Rough figures, taken from calculations and perturbed at random.

Method: approximate HSE06 hybrid DFT; property: complex binding energy (neutral pair from neutral constituents, energy released on pairing); structure: Hf on Al's site next to a vacancy of O in α-Al2O3 (R-3c); value: 1.7 eV.
With approximate HSE06 hybrid DFT, the metastable (0/-1) thermodynamic transition level above the valence band edge for N on O's site next to a vacancy of O in HfSiO4 (I41/amd) is 3.82 eV.
In the case of the (C_N + Be_B) complex in c-BN, the (-1/-2) thermodynamic transition level above the valence band edge from approximate HSE06 hybrid DFT is 3.27 eV.
Question: For F on O's site next to a vacancy of La in hexagonal La2O3 (P-3m1) (remark: F_O–v_La can rearrange into a lower defect), what is the metastable (-1/-2) thermodynamic transition level below the conduction band edge in approximate HSE06 hybrid DFT? Answer: about 4.7 eV.
The solute partitioning energy from silicon into Si0.5Ge0.5 that approximate HSE06 hybrid DFT assigns to Mg in place of Ge or Si at the interface of Si0.5Ge0.5 on Si(111) (1.95×10¹⁴ per cm²) (remark: the alloy is an ordered stand-in) is -0.65 eV.
Approximate r2SCAN meta-GGA | the (Sc_Hf + Mg_Hf) complex in polar orthorhombic HfO2 (#29) | metastable (-2/-3) thermodynamic transition level above the valence band edge | 0.30 eV
System: a trigonal Te (10-10)/tetragonal ZnIn2Se4 (001) junction; functional: approximate r2SCAN+rVV10 with HSE06 band edges; conduction band offset ΔEc (positive if lower in the substrate): about -0.53 eV.
